Estimated by a model fitted to DFT

- Ce(111)/Si-terminated Mo3Si(110): ML-predicted r2SCAN+rVV10 (remark: this method has passed no lab check, and failed one on pairs that react) interfacial work of separation 3.26 J/m2
- I4/mmm In(101) on Fm-3m ThSe(100): ML-predicted r2SCAN+rVV10 interfacial work of separation 1.33 J/m2
- HgIn(01-12)/Ti2N(111): ML-predicted r2SCAN+rVV10 interfacial work of separation 2.41 J/m2
- NiSi2(111)/RuAl(100): ML-predicted r2SCAN+rVV10 interfacial work of separation 5.41 J/m2
- Fddd TiGe2(111) on P63/mmc Hf(10-11): ML-predicted r2SCAN+rVV10 interfacial work of separation 3.5 J/m2
- W2C(010)/Fe(110): ML-predicted r2SCAN+rVV10 interfacial work of separation 4.79 J/m2
- LuPd(110)/NiTe2(0001): ML-predicted r2SCAN+rVV10 interfacial work of separation 1.99 J/m2
- Ni2Ge(001)/CaWO4(001): ML-predicted r2SCAN+rVV10 (remark: this method failed a lab check: work of separation) interfacial work of separation 0.89 J/m2
- NaI(100)/Li3Sb(100): ML-predicted r2SCAN+rVV10 interfacial work of separation 0.56 J/m2
- TaSi2(10-10)/CuAu(001): ML-predicted r2SCAN+rVV10 interfacial work of separation 3.71 J/m2
- Mg(0001)/LiAlO2(100): ML-predicted r2SCAN+rVV10 (remark: this method failed a lab check: a work of adhesion's change between two substrates) interfacial work of separation 0.31 J/m2
- Ni3P(110)/Cu(100): ML-predicted r2SCAN+rVV10 interfacial work of separation 2.82 J/m2
- TbMg(100)/MgI2(01-11): ML-predicted r2SCAN+rVV10 (remark: this method failed a lab check: work of separation) interfacial work of separation 1.05 J/m2
- Fd-3m LaRu2(100) on R-3m Ba2NF(10-14): ML-predicted r2SCAN+rVV10 (remark: this method failed a lab check: work of separation) interfacial work of separation 1.77 J/m2
- Pnma Co2Si(100) on C2 Ni5Ge3(110): ML-predicted r2SCAN+rVV10 interfacial work of separation 4.29 J/m2
- ZrTe2(0001)/BiPO4(0001): ML-predicted r2SCAN+rVV10 (remark: this method failed a lab check: work of separation) interfacial work of separation 0.26 J/m2
- Al(111)/Li3PO4(110): ML-predicted r2SCAN+rVV10 (remark: this method failed a lab check: a work of adhesion's change between two substrates) interfacial work of separation 0.55 J/m2
- NiGe(011)/Ca3V2O8(201): ML-predicted r2SCAN+rVV10 (remark: this method failed a lab check: work of separation) interfacial work of separation 0.77 J/m2
- AuSn(10-11)/Ta2O5(111): ML-predicted r2SCAN+rVV10 (remark: this method failed a lab check: work of separation) interfacial work of separation 0.72 J/m2
- RuSb2(101)/Ge(111): ML-predicted r2SCAN+rVV10 interfacial work of separation 2.03 J/m2
- RuSe2(100)/BiOCl(001): ML-predicted r2SCAN+rVV10 interfacial work of separation 0.32 J/m2
- LaH2(111)/Be(0001): ML-predicted r2SCAN+rVV10 interfacial work of separation 2.05 J/m2
- ErSb(100)/fcc Co(111): ML-predicted r2SCAN+rVV10 interfacial work of separation 2.38 J/m2
- TiGe2(001)/Co2MnSn(111): ML-predicted r2SCAN+rVV10 interfacial work of separation 3.88 J/m2
- Pnnm NiSb2(101) on Fm-3m GeTe(100): ML-predicted r2SCAN+rVV10 (remark: this method failed a lab check: work of separation) interfacial work of separation 0.71 J/m2
- YZn(111)/Ni3B(010): ML-predicted r2SCAN+rVV10 interfacial work of separation 4.32 J/m2
- P63/mcm Sc5Ge3(0001) on Fm-3m K2PdCl6(111): ML-predicted r2SCAN+rVV10 (remark: this method failed a lab check: work of separation) interfacial work of separation 2.85 J/m2
- Cmcm ZrSi(001) on P6/mmm ThNi2(10-11): ML-predicted r2SCAN+rVV10 interfacial work of separation 2.99 J/m2
- SrSn(010)/Cu3Al(001): ML-predicted r2SCAN+rVV10 interfacial work of separation 1.33 J/m2
- Pd7Se4(010)/SrSn(010): ML-predicted r2SCAN+rVV10 interfacial work of separation 1.87 J/m2
- hexagonal La(0001)/PtSb(10-10): ML-predicted r2SCAN+rVV10 interfacial work of separation 2.61 J/m2
- Pm-3m ScAl3(110) on I4/mmm La2O2Te(103): ML-predicted r2SCAN+rVV10 (remark: this method failed a lab check: work of separation) interfacial work of separation 1.12 J/m2